Ge-Si-B-O glass (cation ratio Ge:Si:B = 47:44:9) by ML-DFT-r2SCAN (remark: a learned potential made the glass) → ε(0) 4.57
Au2YPuS4 in P2/m, #10 by ML-r2SCAN+rVV10 → electron band mass 8.6 mₑ